Properties predicted by machine learning (not simulated directly)

ML-r2SCAN+rVV10 with HSE06 band edges run on paralaurionite (lead hydroxychloride), C_O center (remark: further charges may be stable) finished: transition level above valence band (+1/0) = 2.13 eV
ML-r2SCAN with HSE06 band edges run on copper aluminum disulfide [I-42d, #122], S_i center (remark: further charges may be stable) finished: transition level above valence band (+1/0) = 0.35 eV
ML-HSE06 hybrid DFT run on Al2 C1 S1 [I-42d, #122], F_S center (remark: further charges may be stable) finished: transition level above valence band (+1/0) = 2.27 eV
ML-r2SCAN with HSE06 band edges run on Be9 Ca3 S8 Te4 [P1, #1], Ca_S center (remark: further charges may be stable) finished: transition level above valence band (+1/0) = 2.25 eV
ML-r2SCAN with HSE06 band edges run on gallium nitride [P63mc, #186], Ga_N center (remark: further charges may be stable) finished: transition level above valence band (+1/0) = 2.05 eV
ML-HSE06 hybrid DFT run on Ir1 La2 O6 [P21/c, #14], F_O center (remark: further charges may be stable) finished: transition level above valence band (+1/0) = 1.40 eV
ML-HSE06 hybrid DFT run on Cd1 O6 Sb2 [R3m, #160], V_O center (remark: further charges may be stable) finished: transition level above valence band (+1/0) = 2.44 eV
ML-HSE06 hybrid DFT run on MnMgVO4 [Cmcm], Mg on Mn's site (remark: further charges may be stable) finished: transition level above valence band (+1/0) = 0.46 eV
ML-HSE06 hybrid DFT run on cadmium tin nitride [Pna21, #33], O_N center (remark: further charges may be stable) finished: transition level above valence band (+1/0) = 0.89 eV
ML-HSE06 hybrid DFT run on B1 Li3 Se3 [Pnma, #62], Ce_Li center (remark: further charges may be stable) finished: transition level above valence band (+1/0) = 2.53 eV
ML-r2SCAN+rVV10 with HSE06 band edges run on Zn2AlAsSe2 [Imm2], Ti on Al's site (remark: further charges may be stable) finished: transition level above valence band (+1/0) = 0.92 eV
ML-r2SCAN with HSE06 band edges run on ordered In1.5Ga0.5O3 [R-3, #148], F_O center (remark: further charges may be stable) finished: transition level above valence band (+1/0) = 2.95 eV
ML-r2SCAN+rVV10 with HSE06 band edges run on F5 Ga1 In2 [C2/c, #15], Sn_In center (remark: further charges may be stable) finished: transition level above valence band (+1/0) = 2.01 eV
ML-r2SCAN with HSE06 band edges run on Ba3SrIBr3O2 [Cc], interstitial O (remark: further charges may be stable) finished: transition level above valence band (+1/0) = 0.82 eV
ML-DD-RSH-CAM run on Sr6SnO8 [I-43m], C on Sn's site (remark: further charges may be stable) finished: transition level above valence band (+1/0) = 2.53 eV
ML-DD-RSH-CAM run on As4 Fe1 Si4 [P1, #1], O_As center (remark: further charges may be stable) finished: transition level above valence band (+1/0) = 1.25 eV
ML-HSE06 hybrid DFT run on 1:2 ordered perovskite barium magnesium niobate, W_Nb center (remark: further charges may be stable) finished: transition level above valence band (+1/0) = 3.60 eV
ML-HSE06 hybrid DFT run on ordered In0.25Ga0.75N [Cm, #8], O_N center (remark: further charges may be stable) finished: transition level above valence band (+1/0) = 2.17 eV
ML-HSE06 hybrid DFT run on ordered Mg0.5Zn0.5Se [I-42d, #122], Al_Mg center (remark: further charges may be stable) finished: transition level above valence band (+1/0) = 3.05 eV
ML-HSE06 hybrid DFT run on silicon carbide [R3m, #160], B_Si center (remark: further charges may be stable) finished: transition level above valence band (+1/0) = 0.11 eV
ML-HSE06 hybrid DFT run on ordered BeSe0.2S0.8 [I-4m2, #119], Se_Be center (remark: further charges may be stable) finished: transition level above valence band (+1/0) = 0.95 eV
ML-DD-RSH-CAM run on O6 S2 Si1 [Pm, #6], In_Si center (remark: further charges may be stable) finished: transition level above valence band (+1/0) = 2.32 eV
ML-HSE06 hybrid DFT run on Hf1 O11 V2 Y2 Zn1 [C2/c, #15], Vac_O center (remark: further charges may be stable) finished: transition level above valence band (+1/0) = 4.01 eV
ML-HSE06 hybrid DFT run on ordered AgIn0.5Ga0.5O2 [P-3m1, #164], Sr_Ag center (remark: further charges may be stable) finished: transition level above valence band (+1/0) = 1.70 eV
ML-r2SCAN+rVV10 with HSE06 band edges run on AlGa3SeS3 [Cm], Cl on S's site (remark: further charges may be stable) finished: transition level above valence band (+1/0) = 1.74 eV
ML-HSE06 hybrid DFT run on Al2 Ba2 Ca1 O6 [C2/m, #12], B_Al center (remark: further charges may be stable) finished: transition level above valence band (+1/0) = 0.97 eV
ML-HSE06 hybrid DFT run on Cu3 Nb1 Te4 [P-43m, #215], I_Te center (remark: further charges may be stable) finished: transition level above valence band (+1/0) = 1.06 eV
ML-HSE06 hybrid DFT run on Cd3Te2S [Cc], F on Te's site (remark: further charges may be stable) finished: transition level above valence band (+1/0) = 1.53 eV
ML-r2SCAN with HSE06 band edges run on Ho1 La1 O12 Pd4 V2 [P-1, #2], Cl_O center (remark: further charges may be stable; 4f levels left out) finished: transition level above valence band (+1/0) = 1.32 eV
ML-r2SCAN with HSE06 band edges run on AgVO3 [Cm], Zn on V's site (remark: further charges may be stable) finished: transition level above valence band (+1/0) = 0.53 eV
ML-r2SCAN with HSE06 band edges run on Ba1 F7 Ga1 Zn1 [P21/c, #14], La_Ba center (remark: further charges may be stable) finished: transition level above valence band (+1/0) = 6.24 eV
ML-HSE06 hybrid DFT run on NbRuSb [F-43m], O on Sb's site (remark: further charges may be stable) finished: transition level above valence band (+1/0) = 0.26 eV